Estimated by a model fitted to DFT

{"compound": "hafnium orthosilicate (HfSiO₄)", "space_group": "I4₁/amd, #141", "system": "Al(Hf)–Si(Hf) center", "method": "ML-HSE06 hybrid DFT", "binding energy Eb (> 0 is attractive) for neutral pair from neutral constituents [eV]": 0.66}
{"compound": "2H-tungsten disulphide", "system": "Sb(W)–Ti(W) center", "method": "ML-estimated HSE06 hybrid DFT", "remark": "shallow levels aren't counted", "(-/2-) double acceptor level above the valence band [eV]": 0.64}
{"compound": "lanthanum(III) oxide (La₂O₃)", "space_group": "P-3m1, #164", "system": "vanadium hopping between interstitial positions, hexagonal, neutral", "method": "ML-r2SCAN meta-GGA", "migration barrier [eV]": 1.24}
{"compound": "tetragonal stannous oxide", "system": "defect pair of La replacing Sn and vanadium in an interstitial position", "method": "ML-predicted HSE06 hybrid DFT", "binding energy Eb (> 0 is attractive) for (La(Sn)-vanadiumᵢ)• formed from La(Sn)′ + vanadiumᵢ•• [eV]": 0.93}
{"compound": "C", "space_group": "Fd-3m", "system": "B on C's site next to interstitial H", "method": "ML-HSE06 hybrid DFT", "binding energy Eb (> 0 is attractive) for Fermi level at the conduction band minimum [eV]": -1.33}
{"compound": "zinc blende ZnS", "system": "Feᵢ–Mnᵢ center", "method": "ML-predicted HSE06 hybrid DFT", "remark": "shallow levels aren't counted", "(2+/+) double donor level below the conduction band [eV]": 1.73}
{"compound": "wurtzite GaN", "space_group": "P63mc", "system": "Ca on Ga's site next to Hf on Ga's site", "method": "estimated HSE06 hybrid DFT", "binding energy Eb (> 0 is attractive) for (Ca(Ga)-Hf(Ga))× formed from Ca(Ga)′ + Hf(Ga)• [eV]": 0.57}
{"compound": "diamond cubic Si", "space_group": "Fd-3m", "system": "Au on Si's site next to Au on Si's site", "method": "estimated HSE06 hybrid DFT", "binding energy Eb (> 0 is attractive) for (Au(Si)-Au(Si))× formed from Au(Si)× + Au(Si)× [eV]": 1.57}
{"compound": "titania (TiO₂)", "space_group": "P4₂/mnm, #136", "system": "Ru hopping between interstitial positions, rutile, +1 charge state", "method": "ML-r2SCAN meta-GGA", "migration barrier [eV]": 1.23}
{"compound": "4H-silicon carbide", "system": "P(C)–Zn(Si) center", "method": "surrogate HSE06 hybrid DFT", "remark": "shallow levels aren't counted", "(0/-) acceptor level above the valence band [eV]": 0.67}
{"compound": "zinc blende Si₀.₅Ge₀.₅", "space_group": "F-43m, #216", "system": "C(Si)–O(Si) center, ordered alloy phase", "method": "estimated HSE06 hybrid DFT", "binding energy Eb (> 0 is attractive) for (C(Si)-O(Si))′ formed from C(Si)× + O(Si)′ [eV]": 0.38}
{"compound": "monoclinic gallia", "system": "Na(Ga)–Gaᵢ center", "method": "ML-estimated HSE06 hybrid DFT", "binding energy Eb (> 0 is attractive) for neutral pair from neutral constituents [eV]": 8.06}
{"compound": "molybdenite (molybdenum(IV) sulfide)", "space_group": "P6₃/mmc, #194", "system": "Ti(Mo)–Sᵢ center", "method": "ML-predicted HSE06 hybrid DFT", "remark": "shallow levels aren't counted", "(0/2-) transition level above the valence band [eV]": 1.1}
{"compound": "diamond-cubic Ge", "space_group": "Fd-3m", "system": "Zn on Ge's site next to interstitial Fe", "method": "ML-predicted HSE06 hybrid DFT", "remark": "shallow levels aren't counted", "(0/-) acceptor level below the conduction band [eV]": 0.54}
{"compound": "hafnium dioxide (HfO₂)", "space_group": "Pca2₁, #29", "system": "Nb(Hf)–Y(Hf) center", "method": "ML-estimated HSE06 hybrid DFT", "binding energy Eb (> 0 is attractive) for (Nb(Hf)-Y(Hf))′′ formed from Nb(Hf)′ + Y(Hf)′ [eV]": -0.11}
{"compound": "h-BN", "space_group": "P63/mmc", "system": "N on B's site next to S on N's site", "method": "ML-HSE06 hybrid DFT", "remark": "shallow levels aren't counted", "(0/-) acceptor level below the conduction band [eV]": 1.13}